Machine-learning estimates, not calculations

Crystal  Functional  Remark  Work of separation (WoS) [J/m^2]
W(100) (Im-3m)/TiIr<sub>3</sub>(100) (Pm-3m) junction  ML-estimated r2SCAN+rVV10  -  6.36
Rb<sub>2</sub>Se(110) (Fm-3m)/NaCl(110) (Fm-3m) junction  ML-estimated r2SCAN+rVV10  -  0.55
BN(0001) (P6<sub>3</sub>/mmc)/BaMg<sub>2</sub>P<sub>2</sub>(10-11) (P-3m1) junction  ML-estimated r2SCAN+rVV10  -  0.34
YB<sub>2</sub>(10-10) (P6/mmm)/BaSb<sub>2</sub>O<sub>6</sub>(10-11) (P-31m) junction  ML-estimated r2SCAN+rVV10  this method failed a lab check: work of separation  3.12